Surrogate-model predictions for possibly hypothetical materials (not first-principles results)

Formula; Method; Minimum distance across the interface d_min [Å]
F-43m CdS(110) on C2/c Li3TaO4(001); ML-r²SCAN+rVV10; 2.29
Fd-3m Si(100) on Pnma SrNbO3(010); ML-r²SCAN+rVV10; 1.93
orthorhombic InGaN₂(010) [wurtzite (10-10)]/cubic InP(110); ML-r²SCAN+rVV10; 2.01
cubic Nb(110)/tetragonal Zr₃GeO₈(001); ML-r²SCAN+rVV10; 2.09
Fm-3m LiF(100) on Cmc21 Ca3Ti2O7(100); ML-r²SCAN+rVV10; 1.94
I-42m Cu2WS4(001) on I4/mmm Ca4P2O(001); ML-r²SCAN+rVV10; 2.91
Cmc21 Ag2GeS3(100) on Fm-3m Al(111); ML-r²SCAN+rVV10; 2.37
hexagonal Mg(10-10)/orthorhombic PbBi₂S₄(100); ML-r²SCAN+rVV10; 2.41
orthorhombic CaTiO₃(100)/cubic YMg(110); ML-r²SCAN+rVV10; 2.10
tetragonal TiAl₃(112)/orthorhombic PtSi(011); ML-r²SCAN+rVV10; 2.43
tetragonal YB₄(100)/trigonal La₂O₃(0001); ML-r²SCAN+rVV10; 1.52
cubic ThSe(100)/cubic InP(110); ML-r²SCAN+rVV10; 2.83